Surrogate-model predictions

wurtzite BeO [#186], N dopant on an O site paired with the H interstitial
functional: ML-predicted HSE06
remark: shallow levels aren't counted
(0/−2) defect level below the bottom of the conduction band: 2.19 eV

quartz (SiO₂) [#154], S dopant on an O site paired with the F interstitial
functional: surrogate HSE06
remark: shallow levels aren't counted
(+3/+2) defect level above the top of the valence band: 0.12 eV

monoclinic ZrO₂ [#14], C dopant on a Zr site paired with a Ga dopant on a Zr site
functional: estimated HSE06
binding energy of the complex for (C_{Zr}–Ga_{Zr})• formed from C_{Zr}• + Ga_{Zr}× (> 0 is attractive): 1.02 eV

ZnSe [F-43m], Ti migration by the vacancy mechanism, zinc-blende, on Zn's site, paired with a vacancy of Zn, charge 0
functional: ML-r²SCAN
migration barrier: 1.55 eV

HfZrO4 [Pc], Sr on Hf's site next to interstitial Be, an ordered alloy
functional: ML-estimated HSE06
remark: shallow levels aren't counted
(−2/−4) defect level above the top of the valence band: 5.52 eV

4H-SiC [P63mc], interstitial K next to interstitial O
functional: ML-predicted HSE06
binding energy of the complex for neutral defects (> 0 is attractive): 0.73 eV

β-Si3N4 [P63/m], Ga on Si's site next to a vacancy of N
functional: ML-estimated HSE06
binding energy of the complex for neutral defects (> 0 is attractive): 4.08 eV

diamond-cubic Ge [#227], substitutional Sr paired with substitutional Zn
functional: ML-HSE06
binding energy of the complex for Fermi energy at the valence band edge (> 0 is attractive): 1.53 eV

rutile SnO₂ [#136], Sc dopant on a Sn site paired with a Sc dopant on a Sn site
functional: ML-HSE06
binding energy of the complex for Fermi energy at the conduction band edge (> 0 is attractive): -0.33 eV

zinc-blende GaP [F-43m], interstitial Be next to interstitial Cl
functional: ML-HSE06
binding energy of the complex for Fermi energy at mid-gap (> 0 is attractive): 1.36 eV

sapphire (Al₂O₃), Li dopant on an Al site paired with a Mo dopant on an Al site
functional: ML-HSE06
binding energy of the complex for (Li_{Al}–Mo_{Al})′′ formed from Li_{Al}′′ + Mo_{Al}× (> 0 is attractive): 0.23 eV

InGaZnO4 [P2/m], Nb on Ga's site next to Nb on In's site, an ordered alloy
functional: ML-predicted HSE06
binding energy of the complex for Fermi energy at the conduction band edge (> 0 is attractive): -0.81 eV